Surrogate-model predictions (not first-principles results):

With ML-r2SCAN, we obtain for Na4Ag3Se (space group P4/nmm) a shear modulus of 15.6 GPa.

Calculations on GdPd$_2$Si$_2$ (space group Fddd, No. 70) with ML-r2SCAN yield a shear modulus of 44.4 GPa.